Estimates for ideal, clean interfaces

{"formula": "ThN(100)/LaNi2(111) junction", "xc": "ML-r2SCAN+rVV10", "work of separation W_sep [J/m²]": 1.9}
{"formula": "cubic ZnS(110)/Bi2SiO5(100) junction", "xc": "ML-r2SCAN+rVV10", "work of separation W_sep [J/m²]": 0.7}